Estimated by a model fitted to DFT

N on Si's site next to interstitial Li in diamond cubic Si was studied in ML-HSE06 (remark: shallow levels aren't counted), where its ε(+1/0) − E_V equals 0.01 eV.

A nearest-neighbor pair of an extra, interstitial Fe atom and C at an O site in alpha-Al2O3 (space group R-3c) was studied in ML-HSE06 (remark: shallow levels aren't counted), where its thermodynamic +8/+6 level above the valence band equals 0.57 eV.

Within ML-estimated HSE06, the -2 state of Mn on Si moving with a neighbouring V_Si in 4H-SiC is found to have a migration energy of 3.46 eV.

In on the C sublattice immediately neighbouring a single C interstitial in C (space group Fd-3m) was studied in ML-estimated HSE06 (remark: shallow levels aren't counted), where its energy of the +2/+1 transition above the valence band top equals 0.72 eV.

Within estimated HSE06, calcium at an aluminum site next to manganese replacing an aluminum atom in wurtzite AlN is found to have a binding energy (positive if they attract) (Ca_Al(-1) + Mn_Al(+1) → Ca_Al–Mn_Al(0)) of 0.84 eV.

C on interstitial sites in charge state +4 in GeO2 (rutile) was studied in ML-r2SCAN, where its migration enthalpy equals 1.28 eV.

Zirconium substituting for silicon neighboring vanadium at an interstitial site in beta-Si₃N₄ (space group P6₃/m) was studied in ML-estimated HSE06 (remark: shallow levels aren't counted), where its (-/2-) double acceptor level above the valence band equals 5.24 eV.

The first-neighbour pair formed by the Ca_Ga substitutional defect and one Na atom in an interstitial position in monoclinic Ga2O3 was studied in ML-HSE06, where its pair binding energy for a Fermi level at the conduction band's bottom equals 0.58 eV.

Within ML-HSE06, Si on the Ga sublattice directly beside substitutional Cl on the N site in wurtzite GaN (space group P63mc) is found to have a neutral binding energy of 0.13 eV.

Within estimated HSE06, interstitial Re diffusion in AlAs (space group F-43m) (zinc-blende, charge +1) is found to have a migration enthalpy of 1.43 eV.

Within ML-HSE06, F on Te's site next to Na on Cd's site in cubic CdTe is found to have a binding energy when E_F lies at the valence band's top of 1.04 eV.

Within estimated HSE06, Sr on Si's site next to interstitial O in alpha-quartz SiO2 (space group P3221) (remark: shallow levels aren't counted) is found to have a charge transition level (+1/0) below the conduction band minimum of 6.38 eV.

Na atom at an interstitial site [+1] in rock-salt MgO was studied in ML-predicted r2SCAN, where its activation energy for migration equals 1.09 eV.

Within ML-estimated r2SCAN, C atom at an interstitial site, q = -2 in tetragonal ZrO2 is found to have a diffusion barrier of 1.76 eV.

B on Hf's site next to C on O's site in monoclinic HfO2 was studied in ML-estimated HSE06 (remark: shallow levels aren't counted), where its +1/-3 thermodynamic level (from VBM) equals 3.73 eV.

K interstitial in charge state +1 in Cu2O (space group Pn-3m) (cuprite) was studied in surrogate r2SCAN, where its migration energy equals 0.24 eV.